Estimates, from a fitted model

compound | ML-estimated band gap [eV]
Cs4EuSe9Sn3 is 1.8
BaVSeF is 1.3
BaSn0.16Sb1.84 is 0.32
GeSe0.06S0.94 is 1.6
CsDyHgSe3 is 2.5
Cu2Sn0.2Si0.8S3 is 2.0
Ba2Mn0.1Cd0.9TeO6 is 2.9
B2MoSr1.5Ba4.5S12 is 2.2
Ce2Zr2O7 (cerium zirconate) is 3.0
CuH2Ba2I3O2 is 3.4
CuAl0.85B0.15Te2 is 2.1
KGaSe1.6S0.4 is 2.7
CoBr1.2Cl0.8 is 3.7
InSbTe4Tl2 is 0.50
Mn2As0.02P1.98S7 is 2.9
SSb2Sn2Te4 is 0.57